Predictions of a model fitted to DFT for known or invented materials

| Crystal | Space group | Theory | Valence band maximum below the vacuum level [eV] |
|---|---|---|---|
| ZnLi$_{2}$GeS$_{4}$ (0 2 1) | No. 31 | ML-r²SCAN+rVV10 | 6.14 |
| CuRbGeSe$_{3}$ (1 0 0) | No. 17 | ML-r²SCAN | 4.08 |